According to ML-r2SCAN+rVV10, quasi-harmonic to first order, Ba1 Cs2 Mg1 S8 V2 (P312, #149) has a mean linear thermal expansion coefficient at 300 K from r2SCAN of 20.2 10⁻⁶/K.
According to ML-r2SCAN+rVV10, quasi-harmonic to first order, stannite Cu2ZnGeTe4 has a mean linear thermal expansion coefficient at 300 K from r2SCAN of 9.5 10⁻⁶/K.